Rough figures, taken from calculations and perturbed at random.

Using approximate r²SCAN, we find that the energy relative to the main interface site (in place of Ge, in the first atomic layer of Ge) for Zn in place of Ge at the interface of GaAs on Ge(001) (1.55×10¹⁴ per cm²) is about 0.06 eV.
What does approximate HSE give for the energy relative to the main interface site (in place of Ge, in the first atomic layer of Ge) of In substituting for Ge or Si at the Ge/Si(111) heterointerface (1.95×10¹⁴ per cm²)? 0.0 eV.
For the energy relative to the main interface site (in place of Ga, in the second atomic layer of In0.5Ga0.5As) for cadmium incorporated on aluminum, gallium or indium sites at the interface between In0.5Al0.5As and the In0.5Ga0.5As(001) substrate (1.44×10¹⁴ per cm²), the approximate HSE value is -0.04 eV.
Using approximate r²SCAN, we find that the energy relative to the main interface site (in place of N, in the fourth atomic layer of GaN) for O_N at the Al0.25Ga0.75N/GaN(0001) interface (2.85×10¹⁴ per cm²) is about 0.0 eV.
